Neural-network predictions for possibly hypothetical materials.

crystal  space group  functional  bulk modulus [GPa]
Ca2Er7In11Ga2O32  R-3m  ML-DFT (PBEsol)  157
GaAlP2Se6  P-31c  ML-r2SCAN+rVV10  31.1
cubic Mg17Ca12O29  F-43m  ML-r2SCAN meta-GGA  123
rhombohedral AlIr3FeLi  R3  ML-DFT (PBEsol)  225
Cs7MgPd4I24  Cm  ML-r2SCAN meta-GGA  10.8
orthorhombic ordered HfFeGe0.5Si0.5  Pmn21  ML-r2SCAN meta-GGA  156
cubic titanium carbide (TiC)  Fm-3m  ML-r2SCAN meta-GGA  265
BaB2O4  P63  ML-r2SCAN+rVV10  93